Predictions of a model fitted to DFT:

According to ML-r²SCAN+rVV10, CaSe [Pnma] has an isotope-pure κph at room temperature, averaged over directions (BTE, r2SCAN) of 6.1 W m⁻¹ K⁻¹.
According to ML-r²SCAN, Ga2SrF8 [I-4] has a hole effective mass mh* of 19.4 m₀.
At the ML-DD-RSH-CAM level, Ga on Ge's site in GeSe [Pnma] (remark: further charges may be stable) shows a trap level Et − Ev (0/−) of 0.53 eV.
According to ML-r²SCAN+D3, amorphous Ge37Sb9Te44S10 (remark: a learned potential made the glass) has a formation energy per atom of 0.00 eV atom⁻¹.
According to ML-r²SCAN, the (11-20) face of Au3Co3GaIn9Zr12 [R-3m] has a surface energy per unit area of 1.55 J/m².
At the ML-r²SCAN level, crystalline Mo3TaC4 on amorphous SiO2 (remark: a learned potential made the glass; this method failed a lab check) shows a Φm,eff of 4.19 eV.
According to ML-r²SCAN, the a-SiO2/a-HfO2 interface with Pr–Bi oxide interlayer (cation ratio 75:25) (remark: a learned potential made the glass; this method failed a lab check; the HfO2 is largely crystalline) has a ΔVth of -0.681 V.
According to ML-r²SCAN, La9Ti3Mn3NbC5 [P-4m2] has an electron-phonon resistivity at 300 K of 138 μΩ cm.